Machine-learning estimates, not calculations

According to estimated HSE06, the C_Si-Zr_Si pair in β-Si3N4 has a binding energy (positive if they attract) (between neutral defects) of 0.73 eV.

According to ML-estimated HSE06, the O_C-Fe_i pair in 4H-SiC has a complex binding energy with E_F at the conduction band's bottom of 1.35 eV.

According to ML-HSE06, the 1NN complex of substitutional Mn on the Al site with a vacancy on the Al sublattice in wurtzite AlN has a binding energy (positive if they attract) (Fermi level at the conduction band's bottom) of -1.37 eV.

According to ML-predicted HSE06, C at an interstitial site adjacent to an extra Si atom between lattice sites in Si-I has a complex binding energy with E_F at mid-gap of 3.1 eV.

According to surrogate HSE06, the In_Si-V_O pair in hafnon, HfSiO4 has a binding energy when E_F lies at the valence band's top of 1.45 eV.

According to surrogate HSE06, Ru on C's site next to interstitial H in diamond (C) has a complex binding energy for total charge +2 of 0.85 eV.

At the ML-HSE06 level, interstitial O beside a Li atom occupying a Ga site in wurtzite GaN shows a binding energy (positive if they attract) (Li_Ga(0) + O_i(+1) → Li_Ga–O_i(+1)) of 2.16 eV.

At the ML-estimated HSE06 level, a Sb atom occupying a Ge site paired with a Cu atom at an interstitial site in SiGe, ordered as zinc blende (the real alloy is random) shows a fixed-charge binding energy (q = 0) of 0.55 eV.